Estimates for ideal, clean interfaces

Fm-3m CsF(110) on I41/amd TiO2(101); ML-estimated r²SCAN+rVV10; work of interfacial separation 0.8 J/m^2
tetragonal Pt3Ge(112)/cubic GaP(110); ML-estimated r²SCAN+rVV10 (remark: this method failed a lab check: work of separation); work of interfacial separation 2.2 J/m^2
face-centered cubic Th(111)/loellingite FeAs2(001); ML-estimated r²SCAN+rVV10 (remark: this method failed a lab check: work of separation); work of interfacial separation 3.3 J/m^2
A15 W(100)/scheelite-type CaWO4(001); ML-estimated r²SCAN+rVV10 (remark: this method failed a lab check: work of separation); work of interfacial separation 2.1 J/m^2
B3 AlSb(100)/cubic ScPtSb(100); ML-estimated r²SCAN+rVV10; work of interfacial separation 2 J/m^2
Fm-3m Pb(100) on P63/mmc Ti2InN(0001); ML-estimated r²SCAN+rVV10; work of interfacial separation 2.5 J/m^2
cubic ScS(100)/cubic C(111); ML-estimated r²SCAN+rVV10 (remark: this method failed a lab check: work of separation); work of interfacial separation 3.7 J/m^2
P63/m Nb3S4(10-10) on Pnma YScO3(100); ML-estimated r²SCAN+rVV10 (remark: this method failed a lab check: work of separation); work of interfacial separation 1.5 J/m^2
tetragonal Y2BiO2(101)/B2 NdZn(110); ML-estimated r²SCAN+rVV10; work of interfacial separation 1.5 J/m^2
cubic LaS(100)/orthorhombic Sr3As4(110); ML-estimated r²SCAN+rVV10 (remark: this method failed a lab check: work of separation); work of interfacial separation 0.9 J/m^2
cubic antiperovskite Ca3PN(110)/orthorhombic SrHfO3(001); ML-estimated r²SCAN+rVV10; work of interfacial separation 0.8 J/m^2
cubic CsPbBr3(100)/cubic Si(100); ML-estimated r²SCAN+rVV10; work of interfacial separation 0.9 J/m^2
cubic CsBr(110)/trigonal GeO2(01-11); ML-estimated r²SCAN+rVV10; work of interfacial separation 0.7 J/m^2
hexagonal Ti(0001)/rhombohedral BaSnF6(01-12); ML-estimated r²SCAN+rVV10 (remark: this method failed a lab check: work of separation); work of interfacial separation 3.4 J/m^2
cubic LaTe(100)/SiC(100) (F-43m); ML-estimated r²SCAN+rVV10 (remark: this method failed a lab check: work of separation); work of interfacial separation 3.6 J/m^2
tetragonal TaP(101)/rhombohedral Ba3As2O8(0001); ML-estimated r²SCAN+rVV10 (remark: this method failed a lab check: work of separation); work of interfacial separation 0.4 J/m^2
Ta-ended TaN(0001) (tungsten carbide type)/Al(001) interface; ML-estimated r²SCAN+rVV10 (remark: this method has passed no lab check, and failed one on pairs that react); work of separation (WoS) 4.5 J/m^2
MnP-type NiSi(210)/La(001) interface; ML-estimated r²SCAN+rVV10 (remark: this method has passed no lab check, and failed one on pairs that react); work of separation (WoS) 3.2 J/m^2
orthorhombic perovskite SrNbO3(100)/cubic ZnSe(110); ML-estimated r²SCAN+rVV10 (remark: this method failed a lab check: work of separation); work of interfacial separation 1 J/m^2
cubic RhSi(100)/hexagonal Pt2Ge(10-11); ML-estimated r²SCAN+rVV10; work of interfacial separation 3 J/m^2
β-Co(111)/hexagonal PdTe(0001); ML-estimated r²SCAN+rVV10; work of interfacial separation 2.4 J/m^2
tetragonal MoB(001)/tetragonal PrOI(001); ML-estimated r²SCAN+rVV10 (remark: this method failed a lab check: work of separation); work of interfacial separation 0.3 J/m^2
Pmmn CuTe(001) on Fd-3m TiW(100) [bcc (100)]; ML-estimated r²SCAN+rVV10; work of interfacial separation 2.4 J/m^2
CuAu(101) on Sc2Si2O7(110) (thortveitite structure); ML-estimated r²SCAN+rVV10 (remark: this method failed a lab check: a work of adhesion's change between two substrates); work of separation (WoS) 0.7 J/m^2
tetragonal Sr2ZnN2(110)/rhombohedral SrCN2(11-20); ML-estimated r²SCAN+rVV10; work of interfacial separation 0.8 J/m^2
MgCu2-type ZrW2(111)/fcc Cu(110); ML-estimated r²SCAN+rVV10; work of interfacial separation 4.1 J/m^2
cubic NbC(100)/SiO2(110) (I-42d); ML-estimated r²SCAN+rVV10 (remark: this method failed a lab check: work of separation); work of interfacial separation 1.3 J/m^2
P4/mbm Nb3B2(100) on P42/mnm GeO2(100); ML-estimated r²SCAN+rVV10 (remark: this method failed a lab check: work of separation); work of interfacial separation 2.9 J/m^2
rutile-type IrO2(101)/hexagonal Hf(0001); ML-estimated r²SCAN+rVV10; work of interfacial separation 6.5 J/m^2
tetragonal Co2B(211)/tetragonal ZrSiSe(001); ML-estimated r²SCAN+rVV10; work of interfacial separation 1.2 J/m^2
R-3m RbPrSe2(10-11) on P-3m1 SrMg2Sb2(0001); ML-estimated r²SCAN+rVV10; work of interfacial separation 0.4 J/m^2
Fm-3m Cu(111) on Fd-3m NdMg2(100); ML-estimated r²SCAN+rVV10; work of interfacial separation 2.3 J/m^2